Estimated by a model fitted to DFT

Compound & Symmetry & Case & Theory & Result \\
\hline
4H-CSi & - & (F(C) + Cl(C)) complex & estimated hybrid DFT (HSE06) & binding energy of the complex (Fermi level at the valence band maximum, positive = bound) -2.36 eV \\
monoclinic HfO2 & P21/c & Ti on Hf's site next to interstitial K & ML-hybrid DFT (HSE06) & binding energy of the complex ((Ti(Hf)-Kᵢ)⁻ formed from Ti(Hf)²⁻ + Kᵢ⁺, positive = bound) 1.14 eV \\